Values estimated by a neural network for real and hypothetical materials (not simulated directly)

ML-r2SCAN run on CaPdO₃ in Pnma, Pd/Ca site exchange, charge: 0 finished: antisite pair formation energy (nearby sites) = 2.9 eV